MoCu2S4 homobilayer
functional: ML-r2SCAN+rVV10
remark: this method failed a lab check
work of adhesion: 0.282 J/m2